## In0.8125Ga0.1875As0.4375P0.5625/In0.625Al0.375As0.1875P0.8125 interface, (001) orientation, at the in-plane lattice constant of InP
ML-HSE06 + spin-orbit coupling results
remark: this method failed a lab check
conduction band step from the first layer to the second layer: 0.58 eV

## InxGa1−xAs (x = 0.375)/ZnxMg1−xS (x = 0.875) interface, (001) orientation, at the in-plane lattice constant of GaAs
ML-HSE06 + spin-orbit coupling results
remark: this method failed a lab check
conduction band step from the first layer to the second layer: 0.57 eV

## InxGa1−xAs (x = 0.5)/AlSb interface, (110) orientation, at the in-plane lattice constant of In0.5Al0.5As
ML-HSE06 + spin-orbit coupling results
remark: this method failed a lab check
conduction band step from the first layer to the second layer: 0.69 eV

## In0.125Al0.5Ga0.375As0.5625P0.4375/AlP0.8125Sb0.1875 on GaAs(001)
ML-HSE06 + spin-orbit coupling results
remark: this method failed a lab check
conduction band step from the first layer to the second layer: -0.41 eV

## AlSb/In0.5625Al0.3125Ga0.125As0.75Sb0.25 interface, (001) orientation, at the in-plane lattice constant of GaSb
ML-HSE06 + spin-orbit coupling results
remark: this method failed a lab check
conduction band step from the first layer to the second layer: -0.94 eV

## Ge1−xSnx (x = 0.03125)/Si1−xSnx (x = 0.03125) interface, (001) orientation, at the in-plane lattice constant of Ge
ML-HSE06 + spin-orbit coupling results
remark: this method failed a lab check
conduction band step from the first layer to the second layer: -0.68 eV

## ZnSe/Hg0.1875Zn0.8125S0.5Se0.5 interface, (110) orientation, at the in-plane lattice constant of Ge
ML-HSE06 + spin-orbit coupling results
remark: this method failed a lab check
conduction band step from the first layer to the second layer: -0.43 eV

## AlAs/InxAl1−xAs (x = 0.5) interface, (001) orientation, at the in-plane lattice constant of Al0.5Ga0.5As
ML-HSE06 + spin-orbit coupling results
remark: this method failed a lab check
conduction band step from the first layer to the second layer: -0.02 eV